Machine-learning estimates, not calculations

Calculations on the Lu_Si–Pt_Ge pair in zinc-blende Si₀.₅Ge₀.₅ (ordered alloy phase) with ML-predicted HSE06 yield a binding energy (neutral defects, positive = bound) of 0.98 eV.

Calculations on the Cu_In–Na_In pair in bixbyite In₂O₃ with ML-estimated HSE06 yield a binding energy (neutral defects, positive = bound) of 1.17 eV.

Calculations on the Mnᵢ–Niᵢ pair in diamond cubic Si with estimated HSE06 yield a binding energy (Mnᵢ• + Niᵢ× -> (Mnᵢ-Niᵢ)•, positive = bound) of 0.32 eV.

Calculations on the Hf_Al–Sn_La pair in rhombohedral AlLaO₃ (R3̄c, rhombohedral) with ML-predicted HSE06 yield a binding energy (Hf_Al• + Sn_La′ -> (Hf_Al-Sn_La)×, positive = bound) of 0.45 eV.

Calculations on the B_Sn–S_O pair in rutile SnO₂ with ML-predicted HSE06 yield a binding energy (Fermi level in the middle of the gap, positive = bound) of 2.58 eV.

With surrogate HSE06, we obtain for the P_Hf–V_O pair in monoclinic HfO₂ (P2₁/c, monoclinic) a binding energy (P_Hf′ + V_O• -> (P_Hf-V_O)×, positive = bound) of 1.46 eV.

Calculations on the Li_Si–Mg_Si pair in alpha-quartz SiO₂ (P3₂21, trigonal) with estimated HSE06 yield a binding energy (Li_Si′′′ + Mg_Si′′ -> (Li_Si-Mg_Si)′′′′′, positive = bound) of -3.21 eV.

Calculations on the C_O–Naᵢ pair in beta-Ga₂O₃ (C2/m, monoclinic) with ML-predicted HSE06 yield a binding energy (C_O•••• + Naᵢ• -> (C_O-Naᵢ)•••••, positive = bound) of -1.52 eV.